monoclinic Y₂PdO₅ in No. 15, 300 K
functional: ML-r²SCAN+U
isochoric heat capacity: 2.52 MJ/(m³ K)

monoclinic Hg₂BeTe₃ in No. 9, 300 K
functional: ML-r²SCAN+rVV10
isochoric heat capacity: 1.30 MJ/(m³ K)

hexagonal ordered AgAlTe₀.₅Se₁.₅ in No. 188, 300 K
functional: ML-r²SCAN+rVV10
isochoric heat capacity: 1.47 MJ/(m³ K)

BaGe2P2 in C2, at 300 K
functional: ML-r2SCAN
isochoric heat capacity: 1.50 MJ/(m³ K)

tetragonal ordered MgIn₁.₅Ga₀.₅Se₄ in No. 82, 300 K
functional: ML-r²SCAN+rVV10
isochoric heat capacity: 1.43 MJ/(m³ K)

monoclinic Ba₂Hf₃O₈ in No. 12, 300 K
functional: ML-r2SCAN
isochoric heat capacity: 2.04 MJ/(m³ K)

monoclinic Sr₂Ti₃O₈ in No. 12, 300 K
functional: ML-r2SCAN
isochoric heat capacity: 2.43 MJ/(m³ K)

orthorhombic ordered ZnSe₀.₇₅Te₀.₂₅ in No. 31, 300 K
functional: ML-r²SCAN+rVV10
isochoric heat capacity: 1.65 MJ/(m³ K)

orthorhombic Ca₆Nb₂Al₂Ge₃O₂₀ in No. 65, 300 K
functional: ML-r2SCAN
isochoric heat capacity: 2.81 MJ/(m³ K)

monoclinic Mg₃Te₂Se in No. 9, 300 K
functional: ML-r²SCAN+rVV10
isochoric heat capacity: 1.25 MJ/(m³ K)

BaSb2O3(PO4)2 in R-3c, at 300 K
functional: ML-r2SCAN
isochoric heat capacity: 2.02 MJ/(m³ K)

tetragonal Ag₂HfSnS₄ in No. 82, 300 K
functional: ML-r2SCAN
isochoric heat capacity: 1.54 MJ/(m³ K)

tetragonal SrAu₂F₈ in No. 124, 300 K
functional: ML-r2SCAN
isochoric heat capacity: 2.14 MJ/(m³ K)

hexagonal Sr₆HfMn₂NiO₁₃ in No. 194, 300 K
functional: ML-r²SCAN+U
isochoric heat capacity: 2.51 MJ/(m³ K)

monoclinic Cd₂BeS₃ in No. 9, 300 K
functional: ML-r²SCAN+rVV10
isochoric heat capacity: 1.73 MJ/(m³ K)

monoclinic Sr₂Cu₂Se₃ in No. 12, 300 K
functional: ML-r2SCAN
isochoric heat capacity: 1.62 MJ/(m³ K)

monoclinic Cd₄Sb₃Rh₃Cl₂ in No. 15, 300 K
functional: ML-r2SCAN
isochoric heat capacity: 1.73 MJ/(m³ K)

Ba7Sc2Al7P7SO9 in Cm, at 300 K
functional: ML-r2SCAN
isochoric heat capacity: 1.70 MJ/(m³ K)

RbTb2Ag3Te5 in Cmcm, at 300 K
functional: ML-r²SCAN+rVV10
isochoric heat capacity: 1.35 MJ/(m³ K)

ZnCaV2O7 in Pnma, at 300 K
functional: ML-r2SCAN
isochoric heat capacity: 2.39 MJ/(m³ K)

orthorhombic La₅Al₃Se₁₂ in No. 24, 300 K
functional: ML-r2SCAN
isochoric heat capacity: 1.49 MJ/(m³ K)

Zr4SnTa2O14 in C2/c, at 300 K
functional: ML-r2SCAN
isochoric heat capacity: 2.60 MJ/(m³ K)

rhombohedral TiSn(NO₄)₂ in No. 148, 300 K
functional: ML-r2SCAN
isochoric heat capacity: 2.31 MJ/(m³ K)

tetragonal BiPO₄ in No. 141, 300 K
functional: ML-r2SCAN
isochoric heat capacity: 2.21 MJ/(m³ K)

trigonal Pr₇AlS₇O₅ in No. 150, 300 K
functional: ML-r2SCAN
isochoric heat capacity: 1.79 MJ/(m³ K)

monoclinic Ba₂Zr₃O₈ in No. 12, 300 K
functional: ML-r2SCAN
isochoric heat capacity: 2.01 MJ/(m³ K)

monoclinic CaFe₃Te₄ in No. 8, 300 K
functional: ML-r2SCAN
isochoric heat capacity: 1.34 MJ/(m³ K)

SrSe(PO4)2 in P-3, at 300 K
functional: ML-r²SCAN+U
isochoric heat capacity: 2.18 MJ/(m³ K)

rhombohedral NaSmTe₂ in No. 166, 300 K
functional: ML-r²SCAN+rVV10
isochoric heat capacity: 1.24 MJ/(m³ K)

tetragonal MnInI₂Br in No. 121, 300 K
functional: ML-r²SCAN+U+rVV10
isochoric heat capacity: 1.11 MJ/(m³ K)

orthorhombic NbSCl₃ in No. 63, 300 K
functional: ML-r²SCAN+rVV10
isochoric heat capacity: 1.58 MJ/(m³ K)

monoclinic SrBi₂O₄ in No. 13, 300 K
functional: ML-r²SCAN+U
isochoric heat capacity: 1.86 MJ/(m³ K)